Estimated by a model fitted to DFT

Q: What does ML-predicted r2SCAN+rVV10 give for a HfO2(110) [Pca2_1]/BaZrO3(110) [Pm-3m] stack?
A: The work of separation W_sep is 2.05 J/m2.

Q: What does ML-predicted r2SCAN+rVV10 give for a SrTa2O6(100) [Pnma]/LaAlO3(10-14) [R-3c] stack?
A: The work of separation W_sep is 3.33 J/m2.

Task: estimate the ML-predicted r2SCAN+rVV10 result for a Nb3Sn(100) [Pm-3n]/Co(100) [Fm-3m] stack.
Answer: work of separation W_sep 3.55 J/m2

Task: estimate the ML-predicted r2SCAN+rVV10 result for P6222 TaGe2(0001) on P6/mmm LaCu2(0001).
Answer: work of separation W_sep 3 J/m2

Task: estimate the ML-predicted r2SCAN+rVV10 result for a WC(10-10) [P-6m2]/LaInO3(100) [Pnma] stack (remark: this method failed a lab check: work of separation).
Answer: work of separation W_sep 1.89 J/m2

Task: estimate the ML-predicted r2SCAN+rVV10 result for a Ni3P(100) [I-4]/Te2SO7(010) [Pmn2_1] stack (remark: this method failed a lab check: work of separation).
Answer: work of separation W_sep 0.59 J/m2

Task: estimate the ML-predicted r2SCAN+rVV10 result for a MgS(100) [Fm-3m]/Sb2Se3(101) [Pnma] stack.
Answer: work of separation W_sep 0.24 J/m2

Q: What does ML-predicted r2SCAN+rVV10 give for a NbP(001) [I4_1md]/IrAs3(100) [Im-3] stack (remark: this method failed a lab check: work of separation)?
A: The work of separation W_sep is 3.22 J/m2.

Q: What does ML-predicted r2SCAN+rVV10 give for a SrPd5(0001) [P6/mmm]/Ta(110) [Im-3m] stack?
A: The work of separation W_sep is 5.15 J/m2.

Q: What does ML-predicted r2SCAN+rVV10 give for a Ti5Te4(110) [I4/m]/Pd2Si(11-21) [P-62m] stack?
A: The work of separation W_sep is 1.4 J/m2.

Q: What does ML-predicted r2SCAN+rVV10 give for Li(110) on Ga2O3(0001) (corundum structure) (remark: this method failed a lab check: a work of adhesion's change between two substrates)?
A: The work of separation W_sep is 2.57 J/m2.

Task: estimate the ML-predicted r2SCAN+rVV10 result for a Nb3B4(001) [Immm]/Th(110) [Fm-3m] stack.
Answer: work of separation W_sep 3.32 J/m2

Task: estimate the ML-predicted r2SCAN+rVV10 result for P63mc Ru7B3(0001) on Fd-3m C(111) (remark: this method failed a lab check: work of separation).
Answer: work of separation W_sep 6 J/m2

Task: estimate the ML-predicted r2SCAN+rVV10 result for an YGa2(10-11) [P6/mmm]/Pd7Se4(110) [P2_12_12] stack.
Answer: work of separation W_sep 2.55 J/m2

Task: estimate the ML-predicted r2SCAN+rVV10 result for CuZn(110) on LiGaO2(100) (β-NaFeO2 structure) (remark: this method failed a lab check: a work of adhesion's change between two substrates).
Answer: work of separation W_sep 1.59 J/m2

Q: What does ML-predicted r2SCAN+rVV10 give for Fm-3m Al(111) on P4/nmm InBi(102)?
A: The work of separation W_sep is 0.74 J/m2.

Q: What does ML-predicted r2SCAN+rVV10 give for a SrMg2Bi2(0001) [P-3m1]/CrGeTe3(0001) [R-3] stack?
A: The work of separation W_sep is 0.43 J/m2.

Task: estimate the ML-predicted r2SCAN+rVV10 result for a Nb3S4(10-10) [P6_3/m]/AlF3(10-14) [R-3c] stack (remark: this method failed a lab check: work of separation).
Answer: work of separation W_sep 1.01 J/m2

Q: What does ML-predicted r2SCAN+rVV10 give for I4/mcm W5Si3(100) on P4/mbm Nb3Si2(100)?
A: The work of separation W_sep is 3.65 J/m2.

Task: estimate the ML-predicted r2SCAN+rVV10 result for a Rh2P(111) [Fm-3m]/TaAs2(10-1) [C2/m] stack.
Answer: work of separation W_sep 1.88 J/m2

Q: What does ML-predicted r2SCAN+rVV10 give for a NiGe(011) [Pnma]/ZrTe2(0001) [P-3m1] stack?
A: The work of separation W_sep is 0.55 J/m2.

Q: What does ML-predicted r2SCAN+rVV10 give for a Nd(0001) [P6_3/mmc]/V2B3(111) [Cmcm] stack?
A: The work of separation W_sep is 3.17 J/m2.

Task: estimate the ML-predicted r2SCAN+rVV10 result for a MoO2(100) [P4_2/mnm]/PdHg(110) [P4/mmm] stack.
Answer: work of separation W_sep 0.83 J/m2

Task: estimate the ML-predicted r2SCAN+rVV10 result for a CoSi2(110) [Fm-3m]/LaGa2(0001) [P6/mmm] stack.
Answer: work of separation W_sep 3 J/m2

Task: estimate the ML-predicted r2SCAN+rVV10 result for an YP(100) [Fm-3m]/MoP2(010) [Cmc2_1] stack.
Answer: work of separation W_sep 0.9 J/m2

Q: What does ML-predicted r2SCAN+rVV10 give for a PdTe2(0001) [P-3m1]/Sr3SiO(100) [Pnma] stack (remark: this method failed a lab check: work of separation)?
A: The work of separation W_sep is 1.39 J/m2.

Task: estimate the ML-predicted r2SCAN+rVV10 result for a Zr(10-10) [P6_3/mmc]/TiSi2(001) [Cmcm] stack.
Answer: work of separation W_sep 3.61 J/m2

Q: What does ML-predicted r2SCAN+rVV10 give for Fm-3m LaTe(100) on Fm-3m TaN(100)?
A: The work of separation W_sep is 1.24 J/m2.

Q: What does ML-predicted r2SCAN+rVV10 give for Pnma Ru2Si(001) on Fd-3m HfW2(100)?
A: The work of separation W_sep is 5.37 J/m2.

Q: What does ML-predicted r2SCAN+rVV10 give for a HfTe2(0001) [P-3m1]/Er2O2Se(0001) [P-3m1] stack (remark: this method failed a lab check: work of separation)?
A: The work of separation W_sep is 0.44 J/m2.

Q: What does ML-predicted r2SCAN+rVV10 give for a MgAg(100) [Pm-3m]/MoGe2(001) [Pnma] stack?
A: The work of separation W_sep is 2.24 J/m2.

Task: estimate the ML-predicted r2SCAN+rVV10 result for a V3Sn(100) [Pm-3n]/Zr3Te(100) [I-4] stack.
Answer: work of separation W_sep 3.31 J/m2